Surrogate-model predictions

Mg on Hf's site next to Na on Hf's site in monoclinic HfO2 in P21/c was studied in estimated hybrid DFT (HSE06), where its binding energy E<sub>b</sub> (neutral defects, positive if bound) equals 1.16 eV.